Machine-learning estimates, not calculations

| compound | theory | remark | result |
|---|---|---|---|
| Im-3m Cr(110) on Fm-3m CoSi2(111) | estimated r2SCAN+rVV10 | - | work of separation per unit area 3.92 J/m^2 |
| ScB$_{2}$ (10$\bar{1}$1)–Pd (001) interface | estimated r2SCAN+rVV10 | this method has passed no lab check, and failed one on pairs that react | interface separation energy 3.93 J/m^2 |